ML-r2SCAN+rVV10 with HSE06 band edges gives monolayer SnSe on As(0001) (remark: this method failed a lab check) an electron barrier height of 1.03 eV.

ML-RPBE predicts that the (11$\bar{2}$0) facet of rhombohedral CoPt$_3$Cu (space group R3m) has a RPBE-calculated hydrogen adsorption energy ΔE_H* of -0.38 eV.

ML-r2SCAN+rVV10 with HSE06 band edges gives a NbB$_2$(11$\bar{2}$0)/BaNiF$_6$(11$\bar{2}$0) stack (remark: this method failed a lab check) an electron barrier height of 0.51 eV.

ML-r2SCAN+rVV10 with HSE06 band edges predicts that the rutile-type SnO$_2$(100)–Ta(110) interface has an electron barrier height of -0.48 eV.